Formula & Symmetry & Theory & Remark & top zone-centre optical mode [cm-1] \\
\hline
K3ScGe2O7 & P63/mmc & ML-r2SCAN & without LO-TO splitting & 909 \\
BeN2Sr2 & I4/mmm & ML-r2SCAN & without LO-TO splitting & 1277 \\
O10Y6 & C2/m & ML-r2SCAN0 & without LO-TO splitting & 799 \\
AlFeMgNb & F-43m & ML-r2SCAN & without LO-TO splitting & 363 \\